Estimated by a model fitted to DFT

| Crystal | Symmetry | System | Functional | Migration barrier [eV] |
|---|---|---|---|---|
| orthorhombic Si₂N₂O | - | Al interstitial migration, -1 charge state | surrogate r2SCAN | 1.34 |
| zinc-blende ZnS | - | diffusion of Zn-site Ge via Zn vacancies, neutral | ML-r2SCAN | 1.84 |
| garnet Y₃Al₅O₁₂ | - | diffusion of O-site C via O vacancies, neutral | ML-estimated r2SCAN | 1.84 |
| tetragonal ZrO₂ | - | Si interstitial migration, +2 charge state | ML-estimated r2SCAN | 1.76 |
| fcc Ir | - | He interstitial migration | ML-estimated r2SCAN | 0.26 |
| rock-salt TaC | - | diffusion of C-site Sn via C vacancies | ML-r2SCAN | 4.91 |
| zinc-blende GaP | - | C interstitial migration, -1 charge state | estimated HSE06 | 1 |
| β-Ga₂O₃ | - | diffusion of Ga-site Mn via Ga vacancies, +1 charge state | ML-estimated r2SCAN | 2.59 |
| diamond-cubic C | - | diffusion of C-site Co via C vacancies, neutral | ML-estimated HSE06 | 7.63 |
| fluorite-type CaF₂ | - | Br interstitial migration, +1 charge state | estimated r2SCAN | 1.19 |
| rutile TiO₂ | - | H interstitial migration, -1 charge state | surrogate HSE06 | 0.87 |
| θ-Al₂O₃ | - | diffusion of O-site Si via O vacancies, +2 charge state | ML-predicted r2SCAN | 3.03 |
| SiC | F-43m | S migration by the interstitial mechanism, 3C, charge +1 | ML-r2SCAN | 1.84 |
| wurtzite BeO | - | diffusion of O-site Cl via O vacancies, +1 charge state | ML-r2SCAN | 5.1 |
| GaN | P63mc | Ni migration by the interstitial mechanism, wurtzite, charge +3 | ML-HSE06 | 1.45 |
| ZrN | Fm-3m | Y migration by the vacancy mechanism, rock-salt, on Zr's site, paired with a vacancy of Zr | ML-r2SCAN | 4.02 |